formula & theory & remark & electron barrier height [eV] \\
\hline
Zr$_3$Si$_2$/SiGe(100) & ML-r2SCAN with HSE06 band edges & this method failed a lab check & 0.5 \\
Re$_2$P/AlN(000$\bar{1}$) & ML-r2SCAN with HSE06 band edges & this method failed a lab check & 2.3 \\
V$_3$Sb/O-terminated diamond(110) & ML-r2SCAN with HSE06 band edges & this method failed a lab check & 3.1 \\
ScAs on GaN(000-1) & ML-r2SCAN with HSE06 band edges & this method failed a lab check & 0.5 \\
ZrNi2Ga on 6H-SiC(000-1) & ML-r2SCAN with HSE06 band edges & this method failed a lab check & 1.1 \\
Ta$_3$B$_4$/c-BN(001) & ML-r2SCAN with HSE06 band edges & this method failed a lab check & 2.9 \\
Zr on 3C-SiC(110) & ML-r2SCAN with HSE06 band edges & this method failed a lab check & 0.5 \\
Ti3Sb on Si(001), with segregated Sc & ML-r2SCAN with HSE06 band edges & this method failed a lab check & 0.2 \\
HfIr3 on Ga2AsSb(110) & ML-r2SCAN with HSE06 band edges & this method failed a lab check & 0.1 \\
NbTe2 on Si(111) & ML-r2SCAN with HSE06 band edges & this method failed a lab check & 0.4 \\
ZrRu$_2$/H-terminated diamond(100) & ML-r2SCAN with HSE06 band edges & this method failed a lab check & 3.7 \\
V$_4$As$_3$/BeTe(001) & ML-r2SCAN with HSE06 band edges & this method failed a lab check & 2.0 \\
TaSi$_2$/H-terminated diamond(111) & ML-r2SCAN with HSE06 band edges & this method failed a lab check & 4.8 \\
MgAg on AlAs(001) & ML-r2SCAN with HSE06 band edges & this method failed a lab check & 0.8 \\
Ni$_5$Ga$_3$/GaN(000$\bar{1}$) & ML-r2SCAN with HSE06 band edges & this method failed a lab check & 1.3 \\
ScNi$_2$Ga/InGaP$_2$(110) & ML-r2SCAN with HSE06 band edges & this method failed a lab check & 0.6 \\
VNi$_2$/H-terminated diamond(111) & ML-r2SCAN with HSE06 band edges & this method failed a lab check & 4.6 \\
Ru$_2$B$_3$/N-terminated diamond(110) & ML-r2SCAN with HSE06 band edges & this method failed a lab check & 2.4 \\
VPd$_3$/Si(110), with interfacial Te & ML-r2SCAN with HSE06 band edges & this method failed a lab check & 0.4 \\
V$_2$B$_3$/In$_2$AsP(001) & ML-r2SCAN with HSE06 band edges & this method failed a lab check & 0.0 \\
EuSi$_2$/AlGaN$_2$(000$\bar{1}$) & ML-r2SCAN with HSE06 band edges & this method failed a lab check & 1.8 \\
ZrIr2 on ZnTe(110) & ML-r2SCAN with HSE06 band edges & this method failed a lab check & 0.9 \\
PdAs2 on Ge(110) & ML-r2SCAN with HSE06 band edges & this method failed a lab check & 0.6 \\
IrGe/β-Ga$_2$O$_3$(100) & ML-r2SCAN with HSE06 band edges & this method failed a lab check & 0.6 \\
HfRh/InAs(100) & ML-r2SCAN with HSE06 band edges & this method failed a lab check & -0.5 \\
Ti$_2$Pd$_3$/AlP(001) & ML-r2SCAN with HSE06 band edges & this method failed a lab check & 0.7 \\
CaBi2 on diamond(110) & ML-r2SCAN with HSE06 band edges & this method failed a lab check & 4.0 \\
CaGe/ZnS(001) & ML-r2SCAN with HSE06 band edges & this method failed a lab check & 0.7 \\
Zr$_5$Si$_3$/SiGe(110) & ML-r2SCAN with HSE06 band edges & this method failed a lab check & 0.5 \\
LaZn4 on AlN(0001) & ML-r2SCAN with HSE06 band edges & this method failed a lab check & 2.2 \\
Pd$_2$Ge/4H-SiC(0001) & ML-r2SCAN with HSE06 band edges & this method failed a lab check & 1.5 \\
Ti$_3$Rh$_5$/β-Ga$_2$O$_3$(001) & ML-r2SCAN with HSE06 band edges & this method failed a lab check & 0.2 \\